{"compound": "rhombohedral Cs₄CaF₆ (011̄2) surface", "space_group": "R3̄c", "system": "from the bulk band edges", "method": "ML-DFT-HSE06", "ionization potential (IP) [eV]": 6.8}